LiCoNb2O6 (R3), neutral O vacancy, O-rich by ML-r2SCAN → E$_{form}$ 5.57 eV
K$_{2}$Sc$_{2}$Bi$_{2}$S (I4/mmm) by ML-r²SCAN+rVV10 → plasma energy 1.42 eV
crystalline Nb$_{3}$ZrN$_{4}$ electrode on amorphous ZrO$_{2}$ by ML-r2SCAN (remark: a learned potential made the glass; this method failed a lab check) → effective workfunction Φ$_{eff}$ 3.58 eV
Ca$_{4}$PBr$_{5}$ (P-43m) by ML-r²SCAN+rVV10 → effective mass (holes) 2.06 m_e